Machine-learning estimates, not calculations

Formula; Method; Remark; Ideal work of separation (W_sep) [J/m2]
CoAl(110) bonded to ZnTiO3(0001) (ilmenite type); ML-predicted r2SCAN+rVV10; this method failed a lab check: a work of adhesion's change between two substrates; 1.07